Estimates, from a fitted model

# ML-estimated E_g [eV]; ML-estimated volume per atom [Å³]; ML-estimated shear modulus [gigapascals]
K3Sc3O8 (P-3m1): 3.73 14.51 41.6
Cl₂H₆MnN₂: 4.72 11.88 11.7
In0.06Ga0.94As: 1.32 22.9 44.2
FeI₄NaO₁₂: 2.53 14.68 21.5
Tm(InS2)3: 1.26 21.9 27.9
In₂La₃O₅S₂Sc₂: 1.68 18.50 39.4
CsO₄Tc: 3.77 20.6 7.7
BaLiS₆Sc₃: 2.23 21.1 36.4
ScK0.15Tl0.85Se2 (R-3m): 1.08 25.8 25.9
AlSb₀.₁As₀.₉: 1.93 23.3 41.0
AsCaGaO: 2.14 19.03 37.8
O₀.₈₄Se₀.₁₆: 4.06 16.30 6.7
S₈TiW₃: 1.09 18.07 39.6
Ba₀.₃Ca₀.₇Se: 3.65 28.9 29.9
La₀.₆₅Ti₁.₃₅O₂.₂₈N₀.₆₆: 0.75 12.06 82
Cu3PSe4Br: 1.94 22.0 20.2
RbLaGa2Se5: 2.49 28.8 15.0
BiTeI₀.₁Br₀.₉: 0.57 34.4 10.4
SrSnO2: 2.38 18.41 27.6
YFe₀.₈Al₀.₂O₃: 2.22 11.54 76
MgCuSe2: 1.16 21.9 16.8
CaPr₂S₄: 2.57 23.0 33.9
Mn₂STe (P6₃mc): 2.45 24.5 16.2
Sn₀.₇₁Ga₀.₂₉O₂: 3.78 11.31 99